Rough figures, taken from calculations and perturbed at random.

The approximate r2SCAN+rVV10 with HSE06 band edges result for the hole barrier from the bottom layer into the top layer of the In2Se3-tet/SnSb2Te4 vdW heterojunction (remark: this method failed a lab check: barrier for holes) is about 0.80 eV.
In the case of the MoxW1−xSe2 (x = 0.5)/CdI2 vdW heterojunction (remark: this method failed a lab check: barrier for holes), the hole barrier from the bottom layer into the top layer from approximate r2SCAN+rVV10 with HSE06 band edges is -1.2 eV.
Property: hole barrier from the bottom layer into the top layer; system: ZrSeS on MoSe2 (remark: this method failed a lab check: barrier for holes); approximate r2SCAN+rVV10 with HSE06 band edges value: 0.72 eV.
If you need the hole barrier from the bottom layer into the top layer for the CdI2/MoSSe vdW heterojunction (remark: this method failed a lab check: barrier for holes), approximate r2SCAN+rVV10 with HSE06 band edges gives 1.0 eV.
The hole barrier from the bottom layer into the top layer that approximate r2SCAN+rVV10 with HSE06 band edges assigns to the ZrNBr/WSi2N4 vdW heterojunction (remark: this method failed a lab check: barrier for holes) is about 1.16 eV.
The approximate r2SCAN+rVV10 with HSE06 band edges prediction for the hole barrier from the bottom layer into the top layer of the GeSe/SnSe2 vdW heterojunction (remark: unreliable, as it has next to no gap; this method failed a lab check: barrier for holes) is about -1.09 eV.
The hole barrier from the bottom layer into the top layer for PtS2 on PtTeS (remark: this method failed a lab check: barrier for holes), according to approximate r2SCAN+rVV10 with HSE06 band edges, is about 0.2 eV.
If approximate r2SCAN+rVV10 with HSE06 band edges is used for WSeS on In2Se3-oct (remark: this method failed a lab check: barrier for holes), the resulting hole barrier from the bottom layer into the top layer is about -1.8 eV.
The approximate r2SCAN+rVV10 with HSE06 band edges result for the hole barrier from the bottom layer into the top layer of BiOCl on PtTe2 (remark: unreliable, as it has next to no gap; this method failed a lab check: barrier for holes) is 3.94 eV.
The hole barrier from the bottom layer into the top layer for PtTe2 on PtS2 (remark: this method failed a lab check: barrier for holes), according to approximate r2SCAN+rVV10 with HSE06 band edges, is -1.84 eV.
The approximate r2SCAN+rVV10 with HSE06 band edges prediction for the hole barrier from the bottom layer into the top layer of WTeSe on GaS (remark: this method failed a lab check: barrier for holes) is -1.14 eV.
